Surrogate-model predictions

Q: What does surrogate hybrid DFT (HSE06) give for the Sr–Mn complex (Sr$_\text{Al}$–Mn$_\text{i}$) in corundum (Al$_2$O$_3$)?
A: The association energy for (Sr$_\text{Al}$–Mn$_\text{i}$) (q = +3) formed from Sr$_\text{Al}$ (q = 0) + Mn$_\text{i}$ (q = +3) (energy cost of separating the pair) is 1.72 eV.

Q: What does ML-estimated hybrid DFT (HSE06) give for the C–Si complex (C$_\text{i}$–Si$_\text{i}$) in Si?
A: The association energy for (C$_\text{i}$–Si$_\text{i}$) (q = 0) formed from C$_\text{i}$ (q = 0) + Si$_\text{i}$ (q = 0) (energy cost of separating the pair) is 3.27 eV.

Task: estimate the ML-estimated hybrid DFT (HSE06) result for the As–Nb complex (AsCd–NbCd) in CdTe.
Answer: association energy for (As$_\text{Cd}$–Nb$_\text{Cd}$) (q = +2) formed from As$_\text{Cd}$ (q = +1) + Nb$_\text{Cd}$ (q = +1) (energy cost of separating the pair) -0.06 eV

Q: What does surrogate DFT (r2SCAN) give for I$_\text{i}$ migration in bixbyite Sc$_2$O$_3$ (q=+1)?
A: The migration barrier is 1.65 eV.

Q: What does surrogate hybrid DFT (HSE06) give for the Ag–Si complex (AgIn–SiIn) in InP?
A: The association energy for neutral defects (energy cost of separating the pair) is 1.56 eV.

Task: estimate the ML-estimated hybrid DFT (HSE06) result for the P–H complex (P$_\text{In}$–H$_\text{i}$) in InGaZnO$_4$ in P2/m (compositionally ordered alloy) (remark: shallow levels aren't counted).
Answer: E$_c$ − ε(+3/+1) 0.72 eV

Task: estimate the estimated hybrid DFT (HSE06) result for the As–F complex (AsZr–FO) in m-ZrO$_2$.
Answer: association energy for neutral defects (energy cost of separating the pair) 2.65 eV

Q: What does ML-estimated DFT (r2SCAN) give for Co$_\text{i}$ migration in diamond-cubic C (q=+3)?
A: The migration barrier is 1.92 eV.

Task: estimate the ML-predicted hybrid DFT (HSE06) result for Cl on N's site next to interstitial C in wurtzite AlN in P63mc (remark: shallow levels aren't counted).
Answer: ε(+2/+1) − E$_v$ 2.08 eV

Task: estimate the estimated hybrid DFT (HSE06) result for the Ca–Cl complex (CaB–ClN) in BN in F-43m.
Answer: association energy for (Ca$_\text{B}$–Cl$_\text{N}$) (q = +2) formed from Ca$_\text{B}$ (q = 0) + Cl$_\text{N}$ (q = +2) (energy cost of separating the pair) 1.24 eV

Q: What does ML-predicted hybrid DFT (HSE06) give for Pt on Ge's site next to Zn on Ge's site in diamond-cubic Ge in Fd-3m?
A: The association energy for (Pt$_\text{Ge}$–Zn$_\text{Ge}$) (q = -1) formed from Pt$_\text{Ge}$ (q = +1) + Zn$_\text{Ge}$ (q = -2) (energy cost of separating the pair) is 0.89 eV.

Q: What does estimated hybrid DFT (HSE06) give for the H–Li complex (H$_\text{i}$–Li$_\text{i}$) in GaAs?
A: The association energy for (H$_\text{i}$–Li$_\text{i}$) (q = +2) formed from H$_\text{i}$ (q = +1) + Li$_\text{i}$ (q = +1) (energy cost of separating the pair) is -0.23 eV.

Q: What does ML-hybrid DFT (HSE06) give for Cd replacing Ca complexed with vanadium in an interstitial position in CaF$_2$ in Fm-3m (remark: shallow levels aren't counted)?
A: The E$_c$ − ε(-1/-2) is 0.57 eV.

Task: estimate the surrogate hybrid DFT (HSE06) result for a vacancy of O next to interstitial Ni in bixbyite In2O3 in Ia-3 (remark: shallow levels aren't counted).
Answer: ε(+2/+1) − E$_v$ 2.47 eV

Q: What does ML-estimated hybrid DFT (HSE06) give for the Zr–Ni complex (Zr$_\text{Hf}$–Ni$_\text{i}$) in monoclinic HfO$_2$?
A: The association energy for (Zr$_\text{Hf}$–Ni$_\text{i}$) (q = -2) formed from Zr$_\text{Hf}$ (q = 0) + Ni$_\text{i}$ (q = -2) (energy cost of separating the pair) is 0.34 eV.

Q: What does ML-estimated hybrid DFT (HSE06) give for the Lu–Se complex (LuY–SeO) in cubic Y$_2$O$_3$ (remark: shallow levels aren't counted)?
A: The E$_c$ − ε(-1/-2) is 0.13 eV.

Q: What does estimated hybrid DFT (HSE06) give for the Na–Sc complex (NaSi–ScSi) in quartz (SiO$_2$) in P3$_2$21 (remark: shallow levels aren't counted)?
A: The ε(-1/-2) − E$_v$ is 2.94 eV.

Q: What does surrogate hybrid DFT (HSE06) give for the Ti–H complex (Ti$_\text{Ga}$–H$_\text{i}$) in β-Ga$_2$O$_3$ in C2/m (remark: shallow levels aren't counted)?
A: The E$_c$ − ε(+2/+1) is 1.06 eV.

Q: What does ML-hybrid DFT (HSE06) give for interstitial C next to interstitial H in zinc-blende SiGe in F-43m (an ordered alloy)?
A: The association energy for Fermi level at the conduction band minimum (energy cost of separating the pair) is 1.34 eV.

Task: estimate the ML-estimated hybrid DFT (HSE06) result for interstitial H next to interstitial Li in wurtzite GaN in P63mc.
Answer: association energy for neutral defects (energy cost of separating the pair) 1.75 eV

Q: What does surrogate hybrid DFT (HSE06) give for P on Si's site next to Zn on C's site in 3C-SiC in F-43m?
A: The association energy for (P$_\text{Si}$–Zn$_\text{C}$) (q = 0) formed from P$_\text{Si}$ (q = +1) + Zn$_\text{C}$ (q = -1) (energy cost of separating the pair) is 1.53 eV.

Task: estimate the surrogate hybrid DFT (HSE06) result for W$_\text{i}$ migration in orthorhombic Si$_2$N$_2$O (q=0).
Answer: migration barrier 1.01 eV

Task: estimate the ML-estimated DFT (r2SCAN) result for vacancy-mediated Fe diffusion on the Zn sublattice in ZnTe (q=-3).
Answer: migration barrier 1.31 eV

Task: estimate the ML-estimated hybrid DFT (HSE06) result for Na on Al's site next to W on Al's site in rhombohedral LaAlO3 in R-3c.
Answer: association energy for (Na$_\text{Al}$–W$_\text{Al}$) (q = -3) formed from Na$_\text{Al}$ (q = -2) + W$_\text{Al}$ (q = -1) (energy cost of separating the pair) -0.18 eV